Estimated by a model fitted to DFT

At the surrogate r2SCAN+rVV10 level, a film of MoGe2(100) on TaC(100) shows a W_sep of 1.72 J m-2.
According to surrogate r2SCAN+rVV10, a film of ZrC(100) on MgIn2S4(100) (remark: this method failed a lab check: work of separation) has a W_sep of 1.04 J m-2.
At the surrogate r2SCAN+rVV10 level, a film of α-W(110) on CoSi(100) shows a W_sep of 4.62 J m-2.
According to surrogate r2SCAN+rVV10, a film of YSi(010) on CuGaSe2(110) (remark: this method failed a lab check: work of separation) has a W_sep of 1.52 J m-2.